Estimates, from a fitted model

Columns: ML-estimated formation enthalpy [eV/atom]; ML-estimated shear modulus [GPa]
Na₆Zn₇Sn₅, -0.18 16
NaAgSe, -0.68 18
P₇O₄, -0.95 14
PbI₄, -0.32 5.6
CoBO₃, -1.95 120
Au₄Ni, 0.03 37
Cs3KHg9S11, -0.59 13
V₂Se, -0.57 59
K2Cr2S7, -0.89 12
SbFe, -0.08 57
KTl [Fd3̄m], -0.22 6.3
Pt5C2, 0.16 58
HfP, -1.44 80
LuGaO₃, -3.11 80
VAl0.6Cu1.4 [P63/mmc], -0.11 62
La(HSe)3, -0.88 13